Machine-learned estimates follow: all values approximate what the named method would give, and none is a calculation or measurement. Some random noise has been added.

Going by ML-HSE06, the complex binding energy (positive = bound) for neutral defects for the zirconium–palladium complex (Zr_Si–Pd_i) in zincblende SiGe (ordered alloy structure) should be about 1.19 eV.
ML-r2SCAN interface segregation energy for the hydrogen interstitial in the interfacial region of Pd/Si (001) (remark: an idealized interface): -1.0 eV.
What does ML-HSE06 give for the pair binding energy (neutral pair from neutral constituents, energy released on pairing) of a vacancy of Ga next to Si on Ga's site in zinc-blende GaSb (F-43m)? 1.0 eV.
In ML-HSE06, the Eb (neutral pair from neutral constituents, energy cost of separating the pair) associated with interstitial Ag next to interstitial N in 3C-SiC (F-43m) is 2.6 eV.
Question: For Ta (110) bonded to C-ended antiperovskite-type Ti3AlC (111) with chlorine impurities at 1.4e15 cm⁻² in between (remark: not checked against measurements), what is the interfacial work of separation (both surfaces relaxed, impurity retained by the one that binds it more strongly) in ML-r2SCAN? Answer: 2.35 J m-2.
If you need the bulk-to-interface transfer energy (dopant energy at the best interface site minus that in the semiconductor) for the Ni2Si/SiGe (110) interface with a single aluminum interstitial (remark: an idealized interface), ML-r2SCAN gives about -3.02 eV.
System: W5Si3 on Si (111) with arsenic occupying one Si site at the interface (remark: an idealized interface); functional: ML-r2SCAN; segregation energy: -0.61 eV.
Modelling Ba on Ge's site next to interstitial Ta in diamond-cubic Ge (Fd-3m) with ML-HSE06, one finds that the pair binding energy for neutral pair from neutral constituents (isolated defects minus complex) is 2.3 eV.
The entry for a single oxygen interstitial trapped by the vacancy-centred Si2V cluster in diamond-cubic Ge (Fd-3m) records the ML-HSE06 attachment energy (one extra neutral interstitial joining a neutral cluster, positive if bound) as 3.2 eV.
[ML-r²SCAN+rVV10] The work of adhesion (energy per area to part the interface into relaxed surfaces, leaving the impurity where the energy is lower) for the Au (001)/rhenium diboride-type ReB2 (10-10) interface after the addition of hydrogen at 1.5 atoms per nm² (remark: this method has passed no lab check, and failed one on pairs that react) is about 3.1 J m-2.
ML-r2SCAN predicts the relaxed work of separation (impurity left on the energetically preferred surface) for Bi (0001)/W-ended CuAl2-type W2B (001) with a sheet density of 1.4e15 sulfur atoms per cm² between film and substrate (remark: not checked against measurements) to be about 0.34 J m-2.
